formula & space group & system & functional & remark & result \\
\hline
ScZn on AlGaAs2(001) & - & - & ML-r²SCAN with HSE06 band edges & this method failed a lab check & n-type SBH 0.60 eV \\
orthorhombic PbSnTe$_{3}$ & Pnma, #62 & (100) face & ML-r²SCAN+rVV10 & - & electron work function 4.90 eV \\
triclinic Rb$_{2}$CdSnTeSeO$_{2}$ & P1, #1 & - & ML-r²SCANh & - & static ε$_{r}$ 7.9 \\
rhombohedral ZrSi$_{7}$Ge$_{3}$As$_{8}$S$_{8}$ & R-3, #148 & (0001) face & ML-r²SCAN+rVV10 & - & ionization energy 5.77 eV \\
single-layer GaSe/TiN (100) & - & - & ML-r²SCAN+rVV10 with HSE06 band edges & this method failed a lab check & n-type SBH 0.26 eV \\
Ir$_{3}$Nb in contact with amorphous SiO$_{2}$ & - & - & ML-r²SCAN & a learned potential made the glass & unrelaxed work of separation 1.08 J/m2 \\
SrTiO$_{3}$/BaSn$_{x}$Ti$_{1-x}$O$_{3}$ (x = 0.25) interface, pseudomorphic on PbSnO$_{3}$(001) & - & - & an ML model of a dielectric-dependent hybrid+SOC & this method failed a lab check & conduction band step from SrTiO$_{3}$ to BaSn$_{0.25}$Ti$_{0.75}$O$_{3}$ -0.15 eV \\
amorphous Hf52Ge25Y23 oxide & - & - & ML-r²SCAN+rVV10 & a learned potential made the glass & formation energy relative to the pure elements -3.26 eV per atom \\
Ta(110) on PtCoO2(01−12) (delafossite structure) & - & - & ML-r²SCAN+rVV10 & this method failed a lab check & ideal work of separation 4.19 J/m2 \\
V10Ge6C & P-31m & - & ML-r²SCAN & - & shear modulus 117 GPa \\
amorphous silicon aluminum calcium oxide (Si$_{0.55}$Al$_{0.35}$Ca$_{0.1}$O$_{1.725}$) & - & - & ML-r²SCAN+rVV10 & a learned potential made the glass & density 2.53 g/cm3 \\
amorphous Si98Sr2 oxynitride with 13% N & - & - & ML-r²SCAN & a learned potential made the glass & energy of formation (E$_{form}$) -2.62 eV per atom \\
BaCdGeS4 & Ama2 & (151) surface & ML-r²SCAN & - & ionization energy 5.76 eV \\
amorphous Fe45Co25Mo30 & - & - & ML-r²SCAN & a learned potential made the glass & formation energy relative to the pure elements 0.23 eV per atom \\
Mo(110) on Ca-ended CaSnO3(010) (orthorhombic perovskite structure) & - & - & ML-r²SCAN+rVV10 with HSE06 band edges & - & n-type SBH 0.07 eV \\
rhombohedral Sr$_{2}$Mn$_{2}$Co$_{15}$ & R-3m, #166 & (10-11) face & an ML model of the study of adsorption in HSE06+D4 (starting from r²SCAN+rVV10's structures) & - & energy of adsorption of oxygen from D4-corrected HSE06 -1.10 eV \\